Surrogate-model predictions

| Compound | Theory | Remark | Work of separation [J/m²] |
|---|---|---|---|
| cubic ZrOS(100) grown on tetragonal Cu2ZnSnSe4(001) | ML-r2SCAN+rVV10 | - | 1.74 |
| CoAl(110) bonded to YSi(111) (CrB structure) | ML-r2SCAN+rVV10 | this method has passed no lab check, and failed one on pairs that react | 2.72 |
| orthorhombic Ti9Se2(010) grown on hexagonal Hf(10-10) | ML-r2SCAN+rVV10 | - | 2.96 |
| hexagonal Co(10-10) grown on rhombohedral AgScO2(01-12) | ML-r2SCAN+rVV10 | this method failed a lab check: work of separation | 1.52 |
| orthorhombic W2C(010) grown on trigonal Ta2C(0001) | ML-r2SCAN+rVV10 | - | 5.68 |
| cubic LiBr(110) grown on rhombohedral MnTiO3(01-12) | ML-r2SCAN+rVV10 | - | 0.65 |
| cubic SrTiO3(110) grown on cubic PbTe(100) | ML-r2SCAN+rVV10 | - | 0.57 |
| rhombohedral GaF3(01-12) grown on orthorhombic BaI2(101) | ML-r2SCAN+rVV10 | - | 0.58 |
| P63/mmc ScAl3C3(0001) on Pn-3m Cu2O(111) | ML-r2SCAN+rVV10 | - | 1.9 |
| hexagonal V2AlC(0001) grown on hexagonal CuS(0001) | ML-r2SCAN+rVV10 | - | 4.73 |
| hexagonal WC(11-20) grown on fcc Au(100) | ML-r2SCAN+rVV10 | - | 3.44 |
| cubic Fe(110) grown on cubic Si(111) | ML-r2SCAN+rVV10 | this method failed a lab check: work of separation | 3.29 |
| Cmcm VB(010) on Pn-3m Cu2O(110) | ML-r2SCAN+rVV10 | this method failed a lab check: work of separation | 3.78 |
| hexagonal Ta2AlC(0001) grown on rhombohedral Al2O3(0001) | ML-r2SCAN+rVV10 | this method failed a lab check: work of separation | 1.49 |
| Im-3m Li(110) on Ibam Ba2ZnAs2(010) | ML-r2SCAN+rVV10 | this method failed a lab check: work of separation | 0.64 |
| hexagonal NbAu2(10-11) grown on tetragonal Bi2O2Te(112) | ML-r2SCAN+rVV10 | this method failed a lab check: work of separation | 1.44 |
| tetragonal MnGa(001) grown on orthorhombic GeAsSe(001) | ML-r2SCAN+rVV10 | this method failed a lab check: work of separation | 1.76 |
| Fm-3m Cu(111) on Cmcm TaB(001) | ML-r2SCAN+rVV10 | - | 3.79 |
| tetragonal Mo5Si3(100) grown on hexagonal NbAu2(10-11) | ML-r2SCAN+rVV10 | - | 4.04 |
| P63/mmc Zr2InN(0001) on P-6m2 GaSe(0001) | ML-r2SCAN+rVV10 | this method failed a lab check: work of separation | 1.59 |
| rutile IrO2(100) grown on cubic TmAu(110) | ML-r2SCAN+rVV10 | - | 4.14 |
| Pm-3m FeCo(110) on P-3m1 Nd2O3(01-11) | ML-r2SCAN+rVV10 | this method failed a lab check: work of separation | 1.59 |
| tetragonal CuAu(001) grown on cubic NbRuSb(100) | ML-r2SCAN+rVV10 | this method failed a lab check: work of separation | 2.93 |
| trigonal Ti2O(0001) grown on trigonal Sb2Te(0001) | ML-r2SCAN+rVV10 | - | 1.97 |